Estimates, from a fitted model

ML-estimated Debye temperature [kelvin]
orthorhombic BSiRh (Cmcm) | 497
Cs6Rb4Mn2Ge3Se13 | 137
La3Ni2B2N2.89O0.01 | 325
Fd-3m Mn4Pt2O | 295
Co3Ge2Te6 | 196
CuGa2Rh | 345
PrAl4Si2Ir | 409
Co0.84Fe1.16CrGa | 419
BaAl9Pt2 | 371
SrPrZn2N6 | 373
MgRh2Y | 313
Mg0.93Pb0.07 | 324
B1.38La0.62O3 | 543
Mn2Cr3(AsO)2 | 322
Pb0.35Sn0.35In0.291Ga0.009Te | 171
K0.7125Tl0.2375Ni1.86Se2 | 189
ZnVAs | 323
Zn3In2 | 212
Cu2GePbSe2S2 | 225
Pnma Fe0.1Co1.9SiO4 | 542
Mg6V6Cu2SiO25 | 558
La1.136Zn10.03Co1.704 | 336
MoAs4 | 392
DyGe2Cr2C | 398